Surrogate-model predictions for known or invented materials:

[ML-DFT (r2SCAN)] Bi3FeO6 (P-1, no. 2), (Bi_Fe + Fe_Bi) defect complex, charge: 0: E_f (close antisite pair) = 1.51 eV